Surrogate-model predictions

- NdGa<sub>2</sub> (10-12)/Al (100) interface: ML-estimated r2SCAN+rVV10 work of separation 1.99 J/m²
- Cs (100)/SnTe (100) interface: ML-estimated r2SCAN+rVV10 (remark: this method failed a lab check: work of separation) work of separation 0.64 J/m²
- TiB (101)/NiB (111) interface: ML-estimated r2SCAN+rVV10 work of separation 4.47 J/m²
- Ir(001) on NiSi(111) (MnP structure): ML-estimated r2SCAN+rVV10 (remark: this method has passed no lab check, and failed one on pairs that react) work of separation 4.89 J/m²
- Ti (0001)/Mo<sub>3</sub>Ge (111) interface: ML-estimated r2SCAN+rVV10 work of separation 4.99 J/m²
- Pa-3 PtAs2(100) on P42/mnm GeO2(110): ML-estimated r2SCAN+rVV10 work of separation 1.1 J/m²
- Ta<sub>2</sub>AlC (0001)/K<sub>2</sub>HgO<sub>2</sub> (001) interface: ML-estimated r2SCAN+rVV10 (remark: this method failed a lab check: work of separation) work of separation 0.71 J/m²
- R-3m HgIn(01-12) on Fd-3m Ge(100): ML-estimated r2SCAN+rVV10 (remark: this method failed a lab check: work of separation) work of separation 1.36 J/m²
- C2/m TaSb2(20-1) on P-3m1 Nd2O3(01-11): ML-estimated r2SCAN+rVV10 (remark: this method failed a lab check: work of separation) work of separation 1.05 J/m²
- Li (110)/Ti<sub>3</sub>Al (0001) interface: ML-estimated r2SCAN+rVV10 work of separation 1.99 J/m²
- LaRh<sub>2</sub> (110)/LaTaO<sub>4</sub> (001) interface: ML-estimated r2SCAN+rVV10 (remark: this method failed a lab check: work of separation) work of separation 1.6 J/m²
- P4132 Ta3Al2C(110) on Fd-3m Y2Ti2O7(110): ML-estimated r2SCAN+rVV10 (remark: this method failed a lab check: work of separation) work of separation 1.91 J/m²
- CuGaO<sub>2</sub> (01-12)/cubic GeTe (100) interface: ML-estimated r2SCAN+rVV10 work of separation 0.56 J/m²
- VN (100)/Zr (0001) interface: ML-estimated r2SCAN+rVV10 work of separation 3.55 J/m²
- KMgH<sub>3</sub> (110)/Ca<sub>2</sub>SnO<sub>4</sub> (010) interface: ML-estimated r2SCAN+rVV10 work of separation 1.52 J/m²
- Sn (100)/InF<sub>3</sub> (0001) interface: ML-estimated r2SCAN+rVV10 (remark: this method failed a lab check: work of separation) work of separation 0.53 J/m²
- AlAs (111)A/LiRhO<sub>2</sub> (0001) interface: ML-estimated r2SCAN+rVV10 work of separation 0.5 J/m²
- hexagonal Co (0001)/Mo<sub>3</sub>Si (100) interface: ML-estimated r2SCAN+rVV10 work of separation 4.37 J/m²
- Pm-3m Fe4N(100) on Fm-3m Au(100): ML-estimated r2SCAN+rVV10 work of separation 3.97 J/m²
- AlP (110)/Ba<sub>2</sub>MgWO<sub>6</sub> (100) interface: ML-estimated r2SCAN+rVV10 work of separation 1.23 J/m²
- I4/mmm In(110) on Cmcm YGe3(010): ML-estimated r2SCAN+rVV10 work of separation 1.59 J/m²
- AlP (100)/ZnAl<sub>2</sub>Se<sub>4</sub> (001) interface: ML-estimated r2SCAN+rVV10 work of separation 2.03 J/m²
- RuAl (110)/Ta-ended Ta<sub>2</sub>B (001) (CuAl2 type) interface: ML-estimated r2SCAN+rVV10 (remark: this method has passed no lab check, and failed one on pairs that react) work of separation 4.97 J/m²
- TbTe (100)/CoSn (10-10) interface: ML-estimated r2SCAN+rVV10 work of separation 1.72 J/m²
- ZnAs<sub>2</sub> (100)/Rb<sub>2</sub>Se<sub>3</sub> (010) interface: ML-estimated r2SCAN+rVV10 work of separation 0.43 J/m²
- TaO<sub>2</sub> (110)/ZrH<sub>2</sub> (101) interface: ML-estimated r2SCAN+rVV10 work of separation 1.88 J/m²
- NiSb<sub>2</sub> (010)/SiC<sub>2</sub>N<sub>4</sub> (110) interface: ML-estimated r2SCAN+rVV10 (remark: this method failed a lab check: work of separation) work of separation 0.66 J/m²
- Au (111)/YNiSb (110) interface: ML-estimated r2SCAN+rVV10 (remark: this method failed a lab check: work of separation) work of separation 2.21 J/m²
- cubic GaN (110)/CoAl<sub>2</sub>O<sub>4</sub> (110) interface: ML-estimated r2SCAN+rVV10 work of separation 2.03 J/m²
- Gd<sub>2</sub>BiO<sub>2</sub> (103)/Ti (0001) interface: ML-estimated r2SCAN+rVV10 work of separation 2.9 J/m²
- Pm-3m MgPd(111) on P42/mnm ZnF2(100): ML-estimated r2SCAN+rVV10 (remark: this method failed a lab check: work of separation) work of separation 1.26 J/m²
- Ir (111)/Al<sub>2</sub>O<sub>3</sub> (11−20) (corundum structure) interface: ML-estimated r2SCAN+rVV10 (remark: this method failed a lab check: a work of adhesion's change between two substrates) work of separation 1.29 J/m²